formula	theory	remark	effective work function [eV]
crystalline Zr3HfN4 on amorphous HfO2 with 2 O/nm² between them	ML-r²SCAN	a learned potential made the glass; this method failed a lab check	3.78
YRu–HfSiO4 interface	ML-r²SCAN	a learned potential made the glass; this method failed a lab check	3.74
CoZr on amorphous HfO2 with 4.5 O/nm² between them	ML-r²SCAN	a learned potential made the glass; this method failed a lab check	3.70
Zr3Mg on amorphous ZrO2 with 2 O/nm² between them	ML-r²SCAN	a learned potential made the glass; this method failed a lab check	3.57